Gd2BiO2 (101) [I4/mmm] on top of K2SO4 (100) [Pnma], lattice match 3 by ML-r2SCAN+rVV10 (remark: this method failed a lab check) => W_sep 0.62 J/m2
MoO2 (100) [P42/mnm] on top of BaSnO3 (100) [Pm-3m] by ML-r2SCAN+rVV10 (remark: this method failed a lab check) => W_sep 1.10 J/m2
NdSe (100) [Fm-3m] on top of Te (10-10) [P3121] by ML-r2SCAN+rVV10 (remark: this method failed a lab check) => W_sep 1.42 J/m2
Cu2CdSiTe4 (110) [I-42m] on top of LaAlO3 (11-20) [R-3c] by ML-r2SCAN+rVV10 (remark: this method failed a lab check) => W_sep 0.67 J/m2
MnF2 (110) [P42/mnm] on top of Cu2ZnSnS4 (001) [I-4] by ML-r2SCAN+rVV10 (remark: this method failed a lab check) => W_sep 0.62 J/m2
MgAu (100) [Pm-3m] on top of ScAl3N4 (010) [Cm] [wurtzite (11-20)] by ML-r2SCAN+rVV10 (remark: this method failed a lab check) => W_sep 1.45 J/m2
TaRu (111) [P4/mmm] on top of Be (10-11) [P63/mmc], lattice match 3 by ML-r2SCAN+rVV10 (remark: this method failed a lab check) => W_sep 4.09 J/m2
Fd-3m YNi2(110) on P-6m2 GaSe(0001) by ML-r2SCAN+rVV10 (remark: this method failed a lab check) => W_sep 1.18 J/m2
R-3m KNdS2(0001) on Fm-3m Li2O(111), fit 2 by ML-r2SCAN+rVV10 (remark: this method failed a lab check) => W_sep 0.28 J/m2
GdGaO3 (110) [Pnma] on top of PbZrO3 (001) [Pbam], lattice match 2 by ML-r2SCAN+rVV10 (remark: this method failed a lab check) => W_sep 1.89 J/m2
Fm-3m Co2MnSn(110) on P21/c HfO2(11-1) by ML-r2SCAN+rVV10 (remark: this method failed a lab check) => W_sep 1.21 J/m2
Sr2Ge (100) [Pnma] on top of CuAu (101) [P4/mmm] by ML-r2SCAN+rVV10 (remark: this method failed a lab check) => W_sep 1.56 J/m2